formula  symmetry  case  method  remark  result
monoclinic Ag2 Mn1 S6 Sb2  C2/m, No. 12  -  ML-r2SCAN  without LO-TO splitting  top zone-centre optical mode 276 cm^-1
Be3ZnSe4  P-43m  Al on Zn's site, in the growth that favours it most  ML-r2SCAN+rVV10 with HSE06 band edges  further charges may be stable  defect formation enthalpy with the Fermi energy at midgap 0.14 eV
orthorhombic Cu5 Sc12 Sn1  Immm, No. 71  -  ML-r2SCAN  -  free-carrier plasma frequency 1.44 eV
K5Mo3WNO13  Cmc21  -  ML-r2SCAN  -  shear modulus G 13.9 GPa
hexagonal Al3 Co1  P6_3/mmc, No. 194  -  ML-r2SCAN, quasi-harmonic to first order  -  mean linear thermal expansion coefficient at room temperature from r2SCAN 10.4 ppm/K
La0.5Bi0.5ScO3/LaAl0.25Y0.75O3 on SrTiO3(001)  -  -  an ML model of a dielectric-dependent hybrid + SOC  this method failed a lab check  ΔEv (first layer relative to the second layer) 0.86 eV
β-Ga2O3(100)–WSi2 interface  -  -  ML-r2SCAN with HSE06 band edges  this method failed a lab check  Schottky barrier height for electrons 0.47 eV
Ba3SnO4  Pmn21  interstitial Al  an ML model of the study of a defect (r2SCAN, against HSE06's band edges, with one trapped carrier's self-interaction removed)  further charges may be stable  defect formation energy at mid-gap under the most favorable growth conditions 3.22 eV
tetragonal Ba4 P4 Si1  P4_2/nmc, No. 137  -  ML-r2SCAN  -  mean κ_lat at room temperature with no phonon–isotope scattering (r2SCAN phonon BTE) 1.96 W m-1 K-1
monoclinic Li7 N8 Na7 V2  P2_1/m, No. 11  temperature: 300  ML-r2SCAN  -  mean κ_lat at room temperature with no phonon–isotope scattering (r2SCAN phonon BTE) 2.20 W m-1 K-1
tetragonal Cd1 Na2 O4 Ti1  I-4, No. 82  calculated at 300 K  ML-r2SCAN  -  monoisotopic lattice thermal conductivity 4.8 W m-1 K-1
tetragonal Pr3 Sb4 Sn6 Ta24  I4_1/amd, No. 141  (100) surface plane  ML-r2SCAN+D4  -  work function φ 3.95 eV
Eu5Sc41  I4/m  -  ML-r2SCAN  -  predicted band gap 0.00 eV
monoclinic As2 S10 Zn5  C2, No. 5  -  ML-r2SCAN  -  compression modulus 36.7 GPa
hexagonal Al1 Ba1 Ca2 Sb3  P-62m, No. 189  neutral vacant aluminum site, Al-rich growth conditions  ML-r2SCAN+rVV10  -  formation energy 2.04 eV
rhombohedral rhodium(III) fluoride  R-3c, No. 167  interstitial hydrogen atom  ML-HSE06  further charges may be stable  ε(+1/0) − Ev 2.14 eV